Formula, Theory, Remark, Dielectric constant κ (static)
non-crystalline Ga-Zn-O (cation ratio Ga:Zn = 77:23), ML-r2SCAN, a learned potential made the glass, 11.5
non-crystalline (In0.72La0.28)2O3, ML-r2SCAN, a learned potential made the glass, 18.5